the interface between Co₃Ni and a-HfO₂ was studied in ML-DFT-r2SCAN (remark: a learned potential made the glass), where its unrelaxed work of separation equals 2.00 J/m². Within ML-DFT-r2SCAN, the interface between In₃Pt and a-HfO₂ (remark: a learned potential made the glass) is found to have a unrelaxed work of separation of 0.55 J/m². the interface between largely disordered La and a-SiO₂ was studied in ML-DFT-r2SCAN (remark: a learned potential made the glass), where its unrelaxed work of separation equals 3.40 J/m². Within ML-DFT-r2SCAN, the interface between Co₃Ti and a-ZrO₂ (remark: a learned potential made the glass) is found to have a unrelaxed work of separation of 2.97 J/m². Within ML-DFT-r2SCAN, ReSi on amorphous ZrO2 with 2 O/nm² between them (remark: a learned potential made the glass) is found to have a unrelaxed work of separation of 2.72 J/m². the interface between crystalline MoTiN₂ and a-HfO₂ was studied in ML-DFT-r2SCAN (remark: a learned potential made the glass), where its unrelaxed work of separation equals 1.99 J/m². the interface between largely disordered MoTi and a-ZrO₂ was studied in ML-DFT-r2SCAN (remark: a learned potential made the glass), where its unrelaxed work of separation equals 4.17 J/m². the interface between crystalline Zr₃TiC₄ and a-ZrO₂ was studied in ML-DFT-r2SCAN (remark: a learned potential made the glass), where its unrelaxed work of separation equals 2.38 J/m². Within ML-DFT-r2SCAN, the interface between crystalline V₃ZrN₄ and a-Al₂O₃, with 4.5 O/nm² at the interface (remark: a learned potential made the glass) is found to have a unrelaxed work of separation of 3.35 J/m². NbSi3 on amorphous HfO2 was studied in ML-DFT-r2SCAN (remark: a learned potential made the glass), where its unrelaxed work of separation equals 1.71 J/m². the interface between crystalline WTiC₂ and a-ZrO₂, with 7 O/nm² at the interface was studied in ML-DFT-r2SCAN (remark: a learned potential made the glass), where its unrelaxed work of separation equals 3.05 J/m². Within ML-DFT-r2SCAN, the interface between crystalline MoAlC₂ and a-ZrO₂, with 7 O/nm² at the interface (remark: a learned potential made the glass) is found to have a unrelaxed work of separation of 3.34 J/m². the interface between crystalline W₃Mg and a-HfO₂, with 4.5 O/nm² at the interface was studied in ML-DFT-r2SCAN (remark: a learned potential made the glass), where its unrelaxed work of separation equals 3.37 J/m². Within ML-DFT-r2SCAN, the interface between largely disordered La₃Mo and a-Al₂O₃ (remark: a learned potential made the glass) is found to have a unrelaxed work of separation of 3.60 J/m². Within ML-DFT-r2SCAN, the interface between Mo₃Ti and a-ZrO₂ (remark: a learned potential made the glass) is found to have a unrelaxed work of separation of 3.31 J/m². the interface between Al₃Mg and a-ZrO₂ was studied in ML-DFT-r2SCAN (remark: a learned potential made the glass), where its unrelaxed work of separation equals 2.03 J/m². Within ML-DFT-r2SCAN, the interface between Fe₃Zn and a-HfO₂ (remark: a learned potential made the glass) is found to have a unrelaxed work of separation of 1.44 J/m². Within ML-DFT-r2SCAN, Zn3Co on amorphous HfO2 with 2 O/nm² between them (remark: a learned potential made the glass) is found to have a unrelaxed work of separation of 1.94 J/m². largely disordered Zr3Al on amorphous HfO2 with 7 O/nm² between them was studied in ML-DFT-r2SCAN (remark: a learned potential made the glass), where its unrelaxed work of separation equals 3.24 J/m². the interface between crystalline CrNb and a-Al₂O₃ was studied in ML-DFT-r2SCAN (remark: a learned potential made the glass), where its unrelaxed work of separation equals 3.16 J/m². Within ML-DFT-r2SCAN, the interface between Re₃Sr and a-HfO₂ (remark: a learned potential made the glass) is found to have a unrelaxed work of separation of 2.38 J/m². Within ML-DFT-r2SCAN, the interface between Zn₃Ru and a-SiO₂ (remark: a learned potential made the glass) is found to have a unrelaxed work of separation of 0.32 J/m². Within ML-DFT-r2SCAN, largely disordered NiTa on amorphous Al2O3 (remark: a learned potential made the glass) is found to have a unrelaxed work of separation of 3.26 J/m². the interface between Sr₃Ru and a-Al₂O₃ was studied in ML-DFT-r2SCAN (remark: a learned potential made the glass), where its unrelaxed work of separation equals 2.28 J/m².